Machine-learning estimates, not calculations

| crystal | symmetry | system | functional | result |
|---|---|---|---|---|
| 2H-WS2 | P63/mmc | nearest-neighbor pair of a Li_i interstitial and Al in place of one W atom | ML-predicted HSE06 | charge-neutral pair binding energy 2.02 eV |
| wurtzite AlN | - | nearest-neighbour configuration of the N_i defect and an interstitial Be atom | ML-HSE06 | defect-pair binding energy for Be_i(0) + N_i(-3) → Be_i–N_i(-3) 1.39 eV |
| monoclinic HfO2 | - | C in place of one O atom paired with substitutional Mn on the Hf sublattice | estimated HSE06 | binding energy (positive if they attract) (C_O(+3) + Mn_Hf(-1) → C_O–Mn_Hf(+2)) 3.22 eV |
| cubic Sc2O3 | - | complex of an oxygen atom occupying a scandium site and a V_O vacancy | ML-predicted HSE06 | energy gain upon O_Sc(-1) + v_O(+1) → O_Sc–v_O(0) 2.07 eV |
| HfSiO4 | I41/amd | 1NN complex of N substituting for O with Ge substituting for Si | estimated HSE06 | fixed-charge binding energy for Ge_Si(-2) + N_O(-1) → Ge_Si–N_O(-3) -0.9 eV |
| baddeleyite (ZrO2) | - | 1NN complex of a single Li atom replacing Zr with the P_O substitutional defect | estimated HSE06 | binding energy of the complex formed via Li_Zr(-3) + P_O(+1) → Li_Zr–P_O(-2) 1.75 eV |
| quartz (SiO2) | P3221 | Ge on the Si sublattice paired with Ag occupying one Si site at nearest-neighbour distance | ML-estimated HSE06 | binding energy, neutral complex from neutral partners 0.28 eV |
| B4 ZnO | - | single Li atom replacing Zn in the first coordination shell of the Mn interstitial | ML-HSE06 | Fermi-level-dependent binding energy at the valence band's top 2.85 eV |